Estimates, from a fitted model

# ML-estimated band gap [electron-volts]; ML-estimated total thermal conductivity [W/(m K)]
Zn0.23Hg0.77Se: 0.39 0.94
AgCr0.6In0.4Se2: 0.68 0.473
LiLuAl3I13: 3.7 0.456
Tc0.11Ge0.89O2: 3.3 8.3
PbBr4: 2.1 0.55
Na3H11C10S14: 3.1 1.88
ordered Cs0.5Li0.5PrSe2: 2.6 1.15
K0.98Na0.02YW2O6: 0.9 4.41
Tl2CBr6: 3.1 0.423
hexagonal Fe2O8W3 (P6_3mc): 1.1 5.4
CdGe0.88Ti0.12O3: 3.9 2.92
Fm-3m Hf0.9Zr0.1N1.2: 1.7 10.1
K2Gd2P2S9: 3.3 1.19
LaAg3P2S8: 2.7 0.481
Mn(NHfS)2: 2.1 5.1
CsCeS3: 2.3 1.25